Learned estimates of DFT results (not first-principles results).

With ML-r²SCAN, quasi-harmonic to first order, we obtain for BaSrCu10 in Pmmm an α_V/3 at 300 K (r2SCAN) of 17.3 ppm/°C.

Calculations on LiV3O8 in P21/c with ML-r²SCAN, quasi-harmonic to first order yield an α_V/3 at 300 K (r2SCAN) of 16.2 ppm/°C.

With ML-r²SCAN, we obtain for Sb3Nd in P-4m2 an orientation-averaged linear expansion coefficient α(300 K) of 13.6 ppm/°C.

Calculations on Sr3YMn3Zn4Au11 in P4/mmm with ML-r²SCAN, quasi-harmonic to first order yield an α_V/3 at 300 K (r2SCAN) of 18.3 ppm/°C.

Calculations on TaIr3 in Pm-3m with ML-r²SCAN yield an orientation-averaged linear expansion coefficient α(300 K) of 6.0 ppm/°C.

With ML-r²SCAN, quasi-harmonic to first order, we obtain for RaGa2SiSe6 in Cm an α_V/3 at 300 K (r2SCAN) of 14.8 ppm/°C.

With ML-r²SCAN, quasi-harmonic to first order, we obtain for Ta4Ge in P2 an α_V/3 at 300 K (r2SCAN) of 6.4 ppm/°C.

With ML-r²SCAN, quasi-harmonic to first order, we obtain for Be3Hf2O7 in P-421m an α_V/3 at 300 K (r2SCAN) of 5.6 ppm/°C.

With ML-r²SCAN, we obtain for TiSe in Pnma an orientation-averaged linear expansion coefficient α(300 K) of 11.4 ppm/°C.

With ML-r²SCAN, we obtain for Tl10Si3Hg14Pd3Au3 in Pmm2 an orientation-averaged linear expansion coefficient α(300 K) of 23.4 ppm/°C.

Calculations on Hf3O in R32 with ML-r²SCAN yield an orientation-averaged linear expansion coefficient α(300 K) of 6.7 ppm/°C.

With ML-r²SCAN, quasi-harmonic to first order, we obtain for DyHf3Ta4Hg6Pd12 in Cmmm an α_V/3 at 300 K (r2SCAN) of 12.0 ppm/°C.

With ML-r²SCAN, quasi-harmonic to first order, we obtain for Ba6Sr5Ni6P26 in P21/c an α_V/3 at 300 K (r2SCAN) of 12.6 ppm/°C.

With ML-r²SCAN, quasi-harmonic to first order, we obtain for Si3Ru4PtRh8 in I222 an α_V/3 at 300 K (r2SCAN) of 8.2 ppm/°C.

Calculations on Li4BaBi2 in R-3m with ML-r²SCAN+rVV10, quasi-harmonic to first order yield an α_V/3 at 300 K (r2SCAN) of 23.5 ppm/°C.

Calculations on BaPd2 in Fd-3m with ML-r²SCAN yield an orientation-averaged linear expansion coefficient α(300 K) of 15.0 ppm/°C.

With ML-r²SCAN, we obtain for Ir3B7 in Im-3m an orientation-averaged linear expansion coefficient α(300 K) of 5.8 ppm/°C.

Calculations on B in P63/mmc with ML-r²SCAN, quasi-harmonic to first order yield an α_V/3 at 300 K (r2SCAN) of 3.5 ppm/°C.

With ML-r²SCAN, quasi-harmonic to first order, we obtain for Si3Au6C2O13 in P212121 an α_V/3 at 300 K (r2SCAN) of 8.2 ppm/°C.

Calculations on GeSe in P4/nmm with ML-r²SCAN+rVV10 yield an orientation-averaged linear expansion coefficient α(300 K) of 16.6 ppm/°C.

Calculations on LiInRh4O8 in F-43m with ML-r²SCAN+rVV10, quasi-harmonic to first order yield an α_V/3 at 300 K (r2SCAN) of 5.3 ppm/°C.

Calculations on Ba16MnHf7O32 in P4/mmm with ML-r²SCAN, quasi-harmonic to first order yield an α_V/3 at 300 K (r2SCAN) of 9.1 ppm/°C.

Calculations on MnSc2HfS6 in R3 with ML-r²SCAN+rVV10, quasi-harmonic to first order yield an α_V/3 at 300 K (r2SCAN) of 9.1 ppm/°C.

With ML-r²SCAN, quasi-harmonic to first order, we obtain for Sr3Zn in P2/m an α_V/3 at 300 K (r2SCAN) of 19.7 ppm/°C.